# Learned estimates of DFT results for possibly hypothetical materials (not calculations)

We ran an ML model of the study of adsorption in HSE06 (starting from r2SCAN's structures) on the (1 3 1) face of Cr15 Fe14 Ru7 Ta3 V1 (Cmmm, no. 65) and found that its adsorption energy E_ads of H at the HSE06 level is -0.99 eV.
When the (0 1 0) face of B1 Co1 Mg1 (Cmcm, no. 63) is calculated with ML-r2SCAN, the r2SCAN-calculated hydrogen adsorption energy ΔE_H is -0.44 eV.
We ran ML-RPBE on the (001) surface of Pd5HgAs (P4/mmm) and found that its DFT-RPBE adsorption energy E_ads of O is 1.64 eV.
When the (1 0 2) face of Ge1 La1 Ni1 (Pnma, no. 62) is calculated with ML-RPBE, the *CO adsorption energy ΔE from RPBE is -1.67 eV.
We ran an ML model of the study of adsorption in HSE06+D4 (starting from r2SCAN's structures) on the (100) surface of Co2GeO4 (Pnma) and found that its H adsorption energy (HSE06+D4) is 0.49 eV.
We ran ML-RPBE on the (022̄1) face of Ag2 Cu2 Dy1 Nb1 Ni3 (R3, no. 146) and found that its *CO adsorption energy ΔE from RPBE is -1.80 eV.
We ran ML-r2SCAN on the (0001) face of Be1 Hf1 Si1 (P6₃/mmc, no. 194) and found that its r2SCAN-calculated oxygen adsorption energy ΔE_O is -3.51 eV.
When the (1 0 0) face of Cu2 La1 Rb1 S6 Sb2 (Pmn2₁, no. 31) is calculated with an ML model of the study of adsorption in HSE06 (starting from r2SCAN+rVV10's structures), the CO adsorption energy (HSE06) is -0.57 eV.
When the (1 1 1) face of Bi6 Mg4 Ni7 (Im3̄m, no. 229) is calculated with ML-RPBE, the DFT-RPBE adsorption energy E_ads of Cl is -1.34 eV.
We ran ML-RPBE on the (0001) surface of Au4SrIn2Sb3 (P3m1) and found that its DFT-RPBE adsorption energy E_ads of H is 0.20 eV.
When the (0 1 5) face of Al4 La3 Si4 (Immm, no. 71) is calculated with ML-RPBE, the DFT-RPBE adsorption energy E_ads of H is -0.26 eV.
When the (011̄8) face of Ca1 Cu5 In1 (R3̄m, no. 166) is calculated with an ML model of the study of adsorption in HSE06 (starting from r2SCAN's structures), the COOH adsorption energy (HSE06) is -1.67 eV.
We ran ML-RPBE on the (10-1) surface of MoV2Te2O10 (C2/c) and found that its DFT-RPBE adsorption energy E_ads of H is -0.01 eV.
When the (1 0 0) face of Ag1 Al2 Cu1 O4 (I4̄, no. 82) is calculated with an ML model of the study of adsorption in HSE06+D4 (starting from r2SCAN's structures), the ΔE_ads(CO) at the HSE06-D4 level is -1.47 eV.
We ran ML-RPBE on the (0001) surface of SePd2Te2 (P63/mmc) and found that its DFT-RPBE adsorption energy E_ads of H is 0.60 eV.
We ran ML-RPBE on the (112) surface of Ti3O2N (Immm) and found that its *CO adsorption energy ΔE from RPBE is -1.16 eV.